At the ML-HSE06 level, tetragonal ordered CdTe0.2Se0.8 (I-4m2) shows a predicted band gap of 1.25 eV.
At the ML-GW (G0W0 from r2SCAN) level, orthorhombic P2O3H4 (Pcca) shows a predicted band gap of 9.32 eV.
According to ML-HSE06, rhombohedral Ca3PdSi3 (R3m) has a predicted band gap of 0.00 eV.
According to ML-HSE06, orthorhombic Cu5O8 (Imm2) has a predicted band gap of 0.37 eV.
At the ML-HSE06 level, triclinic Ba4Gd4S7O7 (P1) shows a predicted band gap of 2.70 eV.
At the ML-HSE06 level, orthorhombic CsCeMnO3 (Cmcm) shows a predicted band gap of 1.90 eV.
According to ML-HSE06, monoclinic MgTiNiBr6 (P2/m) has a predicted band gap of 2.50 eV.
According to ML-HSE06, rhombohedral Tl2BaBe2F8 (R-3m) has a predicted band gap of 6.23 eV.
According to ML-HSE06, monoclinic Sr9SnPb2O13 (Cc) has a predicted band gap of 3.32 eV.
According to ML-HSE06, orthorhombic SrCaSc2O5 (Cmcm) has a predicted band gap of 4.63 eV.
At the ML-HSE06 level, monoclinic RbCoIrCl6 (C2) shows a predicted band gap of 3.50 eV.
According to ML-HSE06, orthorhombic UAl2N4 (Pnma) has a predicted band gap of 2.08 eV.
At the ML-G0W0 with spin-orbit coupling level, AuGeNbO5 (P4/nmm) shows a predicted band gap of 2.54 eV.
According to ML-DD-r2SCANH with spin-orbit coupling, monoclinic CdBe3Te4 (C2) has a predicted band gap of 2.78 eV.
According to ML-HSE06, monoclinic Ca2EuN2 (C2/m) has a predicted band gap of 0.13 eV.
According to ML-HSE06, KZr3V8O24 (P1) has a predicted band gap of 2.18 eV.